ML-r2SCAN predicts that amorphous Ge56La18Sc19Ti7 oxide (remark: a learned potential made the glass) has a formation energy of -2.73 eV/atom. ML-r2SCAN predicts that amorphous SiO2–Ta2O5 (77.3 mol% SiO2, 22.7 mol% Ta2O5) (remark: a learned potential made the glass) has a formation energy of -2.93 eV/atom. ML-r2SCAN gives amorphous SiO2–Sc2O3 (79.5 mol% SiO2, 20.5 mol% Sc2O3) (remark: a learned potential made the glass) a formation energy of -3.14 eV/atom. ML-r2SCAN+D3 predicts that amorphous Se43As42S9Ge6 (remark: a learned potential made the glass) has a formation energy of -0.04 eV/atom. ML-r2SCAN+D3 predicts that amorphous As24Ge13Se63 (remark: a learned potential made the glass) has a formation energy of -0.09 eV/atom. ML-r2SCAN+D3 gives amorphous S37Si31As17Sb15 (remark: a learned potential made the glass) a formation energy of -0.26 eV/atom. ML-r2SCAN gives amorphous SiO2–TiO2–MgO (72 mol% SiO2, 19 mol% TiO2, 9 mol% MgO) (remark: a learned potential made the glass) a formation energy of -2.95 eV/atom. ML-r2SCAN gives amorphous Ga0.89Ta0.11O0.94N0.44 (remark: a learned potential made the glass) a formation energy of -1.79 eV/atom.